{"compound": "1L GeSe in contact with Rh (110)", "method": "ML-r²SCAN+rVV10", "unrelaxed W_sep [J m⁻²]": 4.5}